Machine-learning estimates, not calculations

Calculations on a pair made of a Re substitutional on Hf and a Li interstitial in baddeleyite-type HfO2 with ML-estimated hybrid DFT (HSE06) yield a pairing energy (positive = bound) for neutral pair from neutral constituents of 1.15 eV. With ML-predicted hybrid DFT (HSE06), we obtain for a pair made of a Cl substitutional on C and a Hf substitutional on Si in zinc-blende SiC a pairing energy (positive = bound) for EF at midgap of 0.6 eV. With estimated hybrid DFT (HSE06), we obtain for a pair made of a Li substitutional on Al and a W substitutional on Al in alpha-Al2O3 (R-3c, rhombohedral) a pairing energy (positive = bound) for Li_Al²⁻ + W_Al⁰ ⇌ (Li_Al-W_Al)²⁻ of 0.18 eV.